Crystal & Method & Remark & Electron Schottky barrier [eV] \\
\hline
β-Ga$_2$O$_3$(100)/ZrRu interface & ML-r2SCAN with HSE06 band edges & this method failed a lab check & 0.13 \\